# Properties predicted by machine learning for materials that may not exist

| Compound | Symmetry | Case | Method | Remark | Result |
|---|---|---|---|---|---|
| indium β-alumina (InAl11O17) | - | - | ML-r²SCAN | without LO-TO splitting | highest phonon wavenumber at q = 0 (without LO–TO splitting) 987 cm⁻¹ |
| antiferroelectric PZO | - | Al on the Pb site | ML-r²SCAN with HSE06 band edges | further charges may be stable | (0/1-) level relative to the valence band maximum 3.37 eV |
| β-(InxGa1−x)2O3 (x = 0.125)/β-Al0.25In0.5Ga1.25O3 interface, pseudomorphic on β-AlIn0.5Ga0.5O3(−201) | - | - | an ML model of a dielectric-dependent hybrid with spin–orbit coupling | this method failed a lab check | ΔEc (β-Al0.25In0.5Ga1.25O3 relative to β-In0.25Ga1.75O3) 0.06 eV |
| melt-quenched amorphous (In2O3)0.351(SnO2)0.432(ZrO2)0.216 | - | - | ML-r²SCAN+rVV10 | a learned potential made the glass | formation energy per atom -2.10 eV per atom |
| single-layer MoSi2N4/PdBi2 interface | - | - | ML-r²SCAN+rVV10 with HSE06 band edges | this method failed a lab check | Schottky barrier height for electrons 0.16 eV |
| monoclinic Na2Ge3P3 | #12 | Si on the P site, in the growth environment that most promotes this defect | ML-r²SCAN with HSE06 band edges | further charges may be stable | midgap formation energy 0.90 eV |
| single-layer α-In2Se3 (tetrahedral In down)/Ru(0001) interface | - | - | ML-r²SCAN+rVV10 | - | unrelaxed work of adhesion 2.20 J m-2 |
| MgCaTe2 | P3m1 | (11-20) surface, from the bulk band edges | ML-HSE06 | - | ionization potential (IP) 5.59 eV |
| melt-quenched amorphous Si9Te54Se37 | - | - | ML-r²SCAN+rVV10 | a learned potential made the glass | modulus of elasticity 16.3 GPa |
| In0.375Al0.625P0.9375Sb0.0625/AlxGa1−xAs (x = 0.6875) interface, pseudomorphic on Ge(001) | - | - | ML-HSE06 with spin–orbit coupling | this method failed a lab check | ΔEc (Al0.6875Ga0.3125As relative to In0.375Al0.625P0.9375Sb0.0625) 0.20 eV |
| tetragonal PdMo2Be2 (201) surface | #127 | - | ML-BEEF-vdW, on RPBE's structures | - | ΔE_ads of H* (DFT, BEEF-vdW) -0.77 eV |
| rhombohedral cadmium sulphide | #160 | S vacancy | ML-r²SCAN with HSE06 band edges | further charges may be stable | (0/1-) level relative to the valence band maximum 2.44 eV |
| ZnIn4Te3 | P2/c | neutral In vacancy, In-rich | ML-r²SCAN+rVV10 | - | ΔEf 0.16 eV |
| orthorhombic Mn7CdSi4Te4 | #47 | - | ML-r²SCAN | - | ΔHf -0.26 eV per atom |
| Ca7RhN6 | Ibam | neutral N vacancy, N-rich | ML-r²SCAN | - | ΔEf 0.63 eV |
| monoclinic Ta5ReB3C2N2 | #11 | - | ML-PBEsol | - | shear modulus 228 GPa |